ML estimates

Mg₂Sn₃O₈ (No. 12), (311̄) facet / an ML model of the study of adsorption in HSE06 (starting from r2SCAN's structures) / HSE06 adsorption energy of H: -0.25 eV
Rb₂WO₃(TeO₃) (No. 160) / ML-r²SCAN / formation enthalpy: -1.94 eV per atom
CaAuPd (No. 194) / ML-r²SCAN / predicted Eg: 0.00 eV
TiTc₂HgMo₂ (No. 221), (100) facet / ML-r²SCAN / surface formation energy: 2.18 J m-2
Pnma Rb2ZnCl4(001) on Pm-3m HgMoO3(110) / ML-r2SCAN+rVV10 with HSE06 band edges / valence band offset (Rb₂ZnCl₄ relative to HgMoO₃): -2.44 eV
ordered BaAuGe₀.₅Si₀.₅ (No. 187) / ML-r²SCAN / intraband plasma frequency: 3.60 eV
Ti₇O₁₃ (No. 2) / ML-HSE06, on the structure from r2SCAN+U / ε_inf: 6.42
BaSnO3/BiSc0.75Al0.25O3 heterojunction on AgNbO3(001) / an ML model of a dielectric-dependent hybrid + spin-orbit coupling (remark: this method failed a lab check) / conduction band offset (BiAl₀.₂₅Sc₀.₇₅O₃ relative to BaSnO₃): 1.35 eV
La₂TeS₂ (No. 164) / ML-r2SCAN+rVV10 (remark: without LO-TO splitting) / highest-frequency Γ mode without LO–TO splitting: 261 cm-1
MgInZn₆ (No. 25) / ML-r²SCAN / intraband plasma frequency: 7.88 eV
Cs₂RbSbBr₆ (No. 225) / ML-r²SCAN / shear modulus μ: 5.8 GPa
ordered Cd₀.₂Zn₀.₈S (No. 160), point defect Znᵢ / ML-HSE06 (remark: further charges may be stable) / (1+/0) level relative to the valence band maximum: 2.19 eV
KAsS₃ (No. 148) / ML-r2SCANh / static dielectric constant ε0: 8.9
La₅Th₃Ge₆ (No. 1), (001) facet / ML-RPBE / RPBE-calculated nitrogen adsorption energy ΔE_N*: -2.06 eV
SrZn₅Ru₃O₁₃ (No. 12) / ML-r²SCAN / formation enthalpy: -1.51 eV per atom
amorphous Sb₀.₄₅Se₀.₃₅As₀.₂ / ML-r2SCAN+rVV10 (remark: a learned potential made the glass) / energy of formation: -0.04 eV per atom
BaLu₃Fe₃Cu₃N₃O₂₁ (No. 12) / ML-r2SCAN+U (remark: without LO-TO splitting) / highest-frequency Γ mode without LO–TO splitting: 1216 cm-1
ZrSc₃Bi₂IrO₁₁ (No. 63), point defect Scᵢ / ML-HSE06 (remark: further charges may be stable) / (1+/0) level relative to the valence band maximum: 1.94 eV
Mg₁₄BeNb (No. 123) / ML-r²SCAN / formation enthalpy: 0.11 eV per atom
OsO₂ on an InP (001) substrate / ML-r2SCAN with HSE06 band edges (remark: this method failed a lab check) / ΦBn: 0.33 eV
cubic GaN (110)/trigonal BaMg₂Bi₂ (101̄1) stack, coincidence cell 2 / ML-r2SCAN+rVV10 (remark: this method failed a lab check) / interfacial work of separation: 1.03 J m-2
Bi₄Te₅O (No. 12) / ML-r2SCAN+rVV10 / intraband plasma frequency: 0.76 eV
Cd₅Zn₇Se₁₂ (No. 4) / ML-r2SCANh / static dielectric constant ε0: 9.3
In (101)/monolayer MoS₂ contact / ML-r2SCAN+rVV10 / work of adhesion W_adh for rigid separation: 0.46 J m-2
Cu₃Ta/amorphous HfO₂ stack / ML-r²SCAN (remark: a learned potential made the glass; this method failed a lab check) / metal gate effective work function: 3.92 eV
cubic InAs (100)/hexagonal PrBr₃ (101̄1) stack / ML-r2SCAN+rVV10 with HSE06 band edges (remark: 4f levels left out) / valence band offset (InAs relative to PrBr₃): 2.64 eV
Si3Ir on amorphous HfSiO4 / ML-r²SCAN (remark: a learned potential made the glass) / work of adhesion Wad for rigid separation: 1.17 J m-2
LaNGa₂ (No. 65), (010) facet / ML-r²SCAN / workfunction: 3.81 eV
Ba2TiO4 (P21/c), Cr on Ti's site / ML-HSE06 (remark: further charges may be stable) / (1+/0) level relative to the valence band maximum: 2.56 eV
MnGa₃O₆ (No. 82), (210) facet / ML-r2SCAN+U / surface formation energy: 1.15 J m-2
CaCd(CO₃)₂ (No. 148), point defect Tm(Ca), in the growth that favours it most / ML-r2SCAN with HSE06 band edges (remark: further charges may be stable) / defect formation enthalpy with the Fermi energy at midgap: 0.29 eV
orthorhombic MoO₃ (100)/tetragonal CuGaS₂ (101) stack / ML-r2SCAN+rVV10 with HSE06 band edges / valence band offset (MoO₃ relative to CuGaS₂): -2.31 eV